Approximate values from a learned model for known or invented materials (not simulated directly):

With ML-HSE06, we obtain for zirconium titanium oxide (ZrTi$_2$O$_6$) in P1, No. 1 an electronic contribution to the dielectric constant of 5.18.
Calculations on amorphous Sb37Ge31Te32 with ML-r2SCAN+rVV10 (remark: a learned potential made the glass) yield a formation energy per atom of 0.10 eV per atom.
Calculations on a-Si–Nb–Zr–O–N (26.4 at.% Si, 8.6 at.% Nb, 2.2 at.% Zr, 30.8 at.% O and 32 at.% N) with ML-r2SCAN with HSE06's shift (remark: a learned potential made the glass; this method failed a lab check) yield a predicted Tauc band gap of 3.33 eV.
With ML-r2SCAN, we obtain for YCa2Pd3 in P4/mmm a predicted energy band gap of 0.00 eV.